Estimates for ideal, clean interfaces

At the ML-estimated r2SCAN+rVV10 level, a film of monoclinic Nb6C5 (11-1) on cubic Pt (111) shows a work of separation of 4.43 J/m².
At the ML-estimated r2SCAN+rVV10 level, a film of tetragonal Ti2N (111) on orthorhombic PtGe (101) shows a work of separation of 3.77 J/m².
According to ML-estimated r2SCAN+rVV10, a film of hexagonal WS2 (0001) on rhombohedral AgScO2 (11-20) has a work of separation of 0.45 J/m².
According to ML-estimated r2SCAN+rVV10, a film of cubic ScPt3 (110) on hexagonal NbGe2 (10-10) has a work of separation of 4.03 J/m².
According to ML-estimated r2SCAN+rVV10, a film of cubic YNiBi (100) on cubic DyNiSb (100) has a work of separation of 2.61 J/m².
At the ML-estimated r2SCAN+rVV10 level, I4/m Hf5Te4(110) on Fm-3m MgSe(100) (remark: this method failed a lab check: work of separation) shows a work of separation of 0.76 J/m².
According to ML-estimated r2SCAN+rVV10, I4/mmm Gd2BiO2(001) on P213 PtAl(100) has a work of separation of 2.49 J/m².
According to ML-estimated r2SCAN+rVV10, a film of tetragonal Gd2BiO2 (101) on cubic CoAl (100) has a work of separation of 2.62 J/m².
At the ML-estimated r2SCAN+rVV10 level, a film of hexagonal MnAs (10-10) on cubic BeSe (110) (remark: this method failed a lab check: work of separation) shows a work of separation of 0.31 J/m².
At the ML-estimated r2SCAN+rVV10 level, a film of hexagonal MoP (0001) on cubic V3Ge (111) shows a work of separation of 5.51 J/m².
At the ML-estimated r2SCAN+rVV10 level, P63/mmc V2AlC(0001) on R-3m Al4C3(0001) (remark: this method failed a lab check: work of separation) shows a work of separation of 2.37 J/m².
At the ML-estimated r2SCAN+rVV10 level, Pnma LaCrO3(001) on F-43m AlP(110) shows a work of separation of 2.16 J/m².